ordered AgGaTe0.5S1.5 in C2, monoclinic by ML-r²SCAN and r²SCAN+rVV10 -> static εr 9.9
largely disordered Zn3Nb on amorphous ZrO2 by ML-r2SCAN (remark: a learned potential made the glass; this method failed a lab check) -> effective work function of the metal on the dielectric 3.82 eV
amorphous SiO2/HfO2 interface modified by an oxide layer of 75 at.% Sc and 25 at.% Mo on a cation basis by ML-r2SCAN (remark: a learned potential made the glass; this method failed a lab check; the HfO2 is largely crystalline) -> Vt shift -0.146 V
CuAs4O7 in Cmcm, orthorhombic, (110) surface, from the bulk band edges by ML-r2SCAN -> ionization potential 5.84 eV
CaV4ZnO12 in R3, rhombohedral, (2-1-13) surface, from the bulk band edges by ML-r²SCAN+U -> ionization potential 8.63 eV
HfPbS3 in Pnma, orthorhombic, Pb_S by ML-DD-RSH-CAM (remark: further charges may be stable) -> acceptor ionization energy (-/0) 1.63 eV
Cd3CaO4 in I-42m, tetragonal by ML-HSE06 -> enthalpy of formation -1.49 eV per atom
orthorhombic ScGe(001)/cubic Ca(111) by ML-r²SCAN+rVV10 (remark: this method failed a lab check) -> ideal work of separation 1.53 J/m²
a-GeTeSe (atomic ratio Ge:Te:Se = 25:44:31) by ML-r²SCAN with HSE06's shift (remark: a learned potential made the glass; this method failed a lab check) -> estimated Tauc bandgap Eg 0.90 eV
Ba7SrPd3 in Cm, (201) surface by ML-r²SCAN+rVV10 -> surface energy 0.36 J/m²
Ba3Ta2O8 in R-3m, rhombohedral, (01-18) surface by ML-r2SCAN -> ionization potential 5.99 eV
Ni2AsTe in P31m, trigonal by ML-PBEsol -> bulk modulus K 75 GPa
Pt alloyed with Pb (T = 700 K) by ML-r2SCAN -> Gibbs energy of GB segregation -0.56 eV
Ir in Fm-3m, dilute Zr solute by ML-r2SCAN -> enthalpy of dissolution of the solute from its elemental form -2.32 eV
Zr11Ga2AuC7 in C2/m, monoclinic by ML-r2SCAN -> modulus of elasticity in shear 96 GPa
LaNbBiSb in C2221, orthorhombic, (130) surface by ML-r²SCAN+rVV10 -> workfunction 3.74 eV